Every entry in this file is a machine-learned estimate of what the listed functional would return, not a calculated or measured result. Some random noise has been added.

Note on the SeV complex in Si with the Ru interstitial attached: neutral-interstitial binding energy with ML-HSE06 is 3.51 eV.
Method: ML-HSE06; property: binding energy (energy released when two neutral defects form a neutral pair); structure: the nearest-neighbour configuration of interstitial C and the Zr_Si substitutional defect in SiGe; value: 1.65 eV.
Density functional theory with ML-HSE06 puts the neutral binding energy (referenced to the two isolated neutral defects, positive if pairing is favoured) for the 1NN complex of Hf substituting for Si with one Sc atom in place of a host Si atom in SiGe, ordered as zinc blende (the real alloy is random) at about 0.0 eV.
With the ML-HSE06 functional, the pair binding energy for a complex of substitutional F on the Ge site and Sc at a site normally held by Ge at nearest-neighbour separation in SiGe (F-43m) (remark: all defects neutral) works out to about 2.8 eV.
The neutral-interstitial binding energy obtained with ML-HSE06 for a dopant-vacancy complex of composition In2V in silicon with the Mo_i defect attached is 1.97 eV.
When a substitutional F atom with a substitutional Cd atom as its nearest neighbour in Ge (remark: all defects neutral) is treated with ML-HSE06, the defect-pair binding energy is 1.9 eV.
The table lists the ML-HSE06 binding energy (drop in energy from two distant neutral defects to one neutral pair) for the nearest-neighbour pair of Fe substituting for Ge and a single Co atom replacing Ge in SiGe, ordered as zinc blende (the real alloy is random) as 0.57 eV.
Turning to interstitial H paired with the Ag-on-Ge substitution at nearest-neighbour distance in SiGe, the ML-HSE06 association energy (energy released on pairing, with all species neutral) amounts to about 1.8 eV.
The ML-HSE06 prediction for the pairing energy (isolated neutral defects minus neutral pair, positive if bound) of a complex of a substitutional Hf atom and the Ge-on-Si substitution at nearest-neighbour separation in Si is 0.2 eV.
Turning to the defect in Si made by adding O at an interstitial site to the Zn3V complex, the ML-HSE06 trap binding energy (last interstitial only, all species neutral, positive if trapped) amounts to 2.22 eV.
Within ML-HSE06, the neutral-state binding energy for Ca substituting for Ge and H at an interstitial site on neighbouring sites in germanium comes to 2.1 eV.
